ML estimates for known or invented materials (not simulated directly)

single-layer MoSSe (Se side down) on a Ti$_3$C$_2$Cl$_2$ electrode was studied in ML-r2SCAN+rVV10 with HSE06 band edges (remark: this method failed a lab check), where its E$_c$ − E$_F$ at the interface equals 1.00 eV.

single-layer Bi$_2$Se$_3$ on a Ru(10$\bar{1}$1) electrode was studied in ML-r2SCAN+rVV10 with HSE06 band edges (remark: this method failed a lab check), where its E$_c$ − E$_F$ at the interface equals -0.52 eV.

Within ML-r2SCAN+rVV10 with HSE06 band edges, monolayer Sb2Te3 on IrO2(110) (remark: this method failed a lab check) is found to have an E$_c$ − E$_F$ at the interface of 0.07 eV.

single-layer SnSe$_2$ on a Cr(110) electrode was studied in ML-r2SCAN+rVV10 with HSE06 band edges (remark: this method failed a lab check), where its E$_c$ − E$_F$ at the interface equals 0.53 eV.

single-layer h-BN on a Ti(0001) electrode was studied in ML-r2SCAN+rVV10 with HSE06 band edges (remark: this method failed a lab check), where its E$_c$ − E$_F$ at the interface equals 1.91 eV.

Within ML-r2SCAN+rVV10 with HSE06 band edges, single-layer α-In$_2$Se$_3$ (tetrahedral In down) on a CoSi$_2$(111) electrode (remark: this method failed a lab check) is found to have an E$_c$ − E$_F$ at the interface of 0.77 eV.

single-layer WS$_2$ on a Ti$_2$CCl$_2$ electrode was studied in ML-r2SCAN+rVV10 with HSE06 band edges (remark: this method failed a lab check), where its E$_c$ − E$_F$ at the interface equals 0.94 eV.

single-layer MoS$_2$ on a Ti$_2$CCl$_2$ electrode was studied in ML-r2SCAN+rVV10 with HSE06 band edges (remark: this method failed a lab check), where its E$_c$ − E$_F$ at the interface equals 0.56 eV.

single-layer α-In$_2$Se$_3$ (tetrahedral In down) on a HfTe$_2$ electrode was studied in ML-r2SCAN+rVV10 with HSE06 band edges (remark: this method failed a lab check), where its E$_c$ − E$_F$ at the interface equals 0.91 eV.

Within ML-r2SCAN+rVV10 with HSE06 band edges, single-layer SnS$_2$ on a TiSe$_2$ electrode (remark: this method failed a lab check) is found to have an E$_c$ − E$_F$ at the interface of 0.51 eV.

monolayer BiOCl on Pd(100) was studied in ML-r2SCAN+rVV10 with HSE06 band edges (remark: this method failed a lab check), where its E$_c$ − E$_F$ at the interface equals 0.01 eV.

Within ML-r2SCAN+rVV10 with HSE06 band edges, single-layer Bi$_2$Te$_3$ on a Ca$_2$N electrode (remark: this method failed a lab check) is found to have an E$_c$ − E$_F$ at the interface of -0.77 eV.

single-layer WSe$_2$ on a ZrC(100) electrode was studied in ML-r2SCAN+rVV10 with HSE06 band edges (remark: this method failed a lab check), where its E$_c$ − E$_F$ at the interface equals 0.49 eV.

Within ML-r2SCAN+rVV10 with HSE06 band edges, single-layer PtSe$_2$ on a Ru(0001) electrode (remark: this method failed a lab check) is found to have an E$_c$ − E$_F$ at the interface of 1.13 eV.

monolayer PdSe2 on In(101) was studied in ML-r2SCAN+rVV10 with HSE06 band edges (remark: this method failed a lab check), where its E$_c$ − E$_F$ at the interface equals 0.61 eV.

Within ML-r2SCAN+rVV10 with HSE06 band edges, single-layer BiOCl on a Pb(111) electrode (remark: this method failed a lab check) is found to have an E$_c$ − E$_F$ at the interface of -0.34 eV.

Within ML-r2SCAN+rVV10 with HSE06 band edges, single-layer SnS$_2$ on an AuAl$_2$(111) electrode (remark: this method failed a lab check) is found to have an E$_c$ − E$_F$ at the interface of 0.35 eV.

monolayer SnS2 on Os(0001) was studied in ML-r2SCAN+rVV10 with HSE06 band edges (remark: this method failed a lab check), where its E$_c$ − E$_F$ at the interface equals 0.76 eV.

Within ML-r2SCAN+rVV10 with HSE06 band edges, monolayer InSe on PdTe2 (remark: this method failed a lab check) is found to have an E$_c$ − E$_F$ at the interface of 0.66 eV.

single-layer MoSi$_2$N$_4$ on a ZrN(100) electrode was studied in ML-r2SCAN+rVV10 with HSE06 band edges (remark: this method failed a lab check), where its E$_c$ − E$_F$ at the interface equals -0.14 eV.

Within ML-r2SCAN+rVV10 with HSE06 band edges, single-layer ZrS$_3$ on a Cu(111) electrode (remark: this method failed a lab check) is found to have an E$_c$ − E$_F$ at the interface of 0.15 eV.

Within ML-r2SCAN+rVV10 with HSE06 band edges, monolayer GaS on Sn(101) (remark: this method failed a lab check) is found to have an E$_c$ − E$_F$ at the interface of 0.62 eV.

Within ML-r2SCAN+rVV10 with HSE06 band edges, single-layer PtSe$_2$ on a CuZn(110) electrode (remark: this method failed a lab check) is found to have an E$_c$ − E$_F$ at the interface of 0.89 eV.

single-layer MoSi$_2$N$_4$ on a Sc(0001) electrode was studied in ML-r2SCAN+rVV10 with HSE06 band edges (remark: this method failed a lab check), where its E$_c$ − E$_F$ at the interface equals -0.17 eV.